{"compound": "amorphous Si–Al–Y–O (17.5 at.% Si, 13.9 at.% Al, 5.1 at.% Y and 63.5 at.% O)", "method": "an ML model of a learned potential", "dens. [g/cc]": 2.9}
{"compound": "amorphous MnNH (atomic ratio Mn:N:H = 56:19:25, 2.175 g/cm3)", "method": "ML-DFT-r2SCAN", "remark": "a learned potential made the glass", "static dielectric constant": 14}
{"compound": "Fe2O5Y", "space_group": "Pbam", "method": "ML-r2SCAN+U", "electron band mass [m0]": 4}
{"compound": "C6H6Br2", "space_group": "P3221", "system": "(0001) surface", "method": "ML-r2SCAN+rVV10", "VBM depth below vacuum [eV]": 5.9}
{"compound": "Rb4OsPdCl12", "space_group": "P-1", "system": "neutral Rb vacancy, Rb-rich", "method": "ML-DFT-r2SCAN", "formation enthalpy [eV]": 4.8}
{"compound": "CsGaP2", "space_group": "Cmme", "system": "(221)-oriented surface, from the bulk band edges", "method": "ML-DFT-HSE06", "VBM depth below vacuum [eV]": 3.7}
{"compound": "Ca4N4OY", "space_group": "C2/m", "system": "(001)-oriented surface", "method": "ML-r2SCAN+rVV10", "WF [eV]": 2.5}
{"compound": "Pd2Ge on Si(110), with segregated S", "method": "ML-DFT-r2SCAN", "interface energy per unit area [J/m2]": 0.4}